B₂RuO₅ (I4/m) / ML-r²SCAN+rVV10 / bulk modulus: 135 GPa
NaYS₂O₆ (R3) / ML-r²SCAN+rVV10 / bulk modulus: 36.5 GPa
Sn₃Mo₇ (P6₃mc) / ML-r²SCAN / bulk modulus: 193 GPa
GaYGe (P6₃/mmc) / ML-r²SCAN / bulk modulus: 79 GPa
ScPd5Au2 (Pbam) / ML-r²SCAN / bulk modulus: 164 GPa
TiCu₂O₅ (C2/c) / ML-r²SCAN / bulk modulus: 175 GPa
InCu₂Sr₂ (R3̄m) / ML-r²SCAN / bulk modulus: 27.6 GPa
MgScPt₂ (P6₃/mmc) / ML-r²SCAN / bulk modulus: 133 GPa